According to ML-r2SCAN+U, BaNd₄CdNi₂O₁₀ (P4₂/n, no. 86) has a hole mass of 3.7 m_e.